Estimates, from a fitted model

# ML-estimated atomic volume [Å³]; ML-estimated ΔH_f [eV/atom]; ML-estimated bulk modulus B [GPa]; ML-estimated CTE [10⁻⁶/K]; ML-estimated thermal conductivity [W/(m K)]
RbSnBiS4: 28.3, -0.71, 22.2, 19.9, 0.69
Ce2AuS2O: 20.9, -2.35, 82, 13.4, 1.21
La8Bi2S15: 24.6, -2.01, 67, 14.3, 0.84
P4Pd5: 15.09, -0.51, 143, 12.7, 13.1
NiB4Os3: 9.67, -0.25, 345, 6.5, 24.2
Nd0.4Tb0.6Er3S6: 22.7, -2.33, 80, 10.9, 1.22
KCdP: 26.1, -0.48, 35.2, 22.6, 3.48
Si4AgOF9: 15.39, -2.79, 18.0, 24.0, 1.15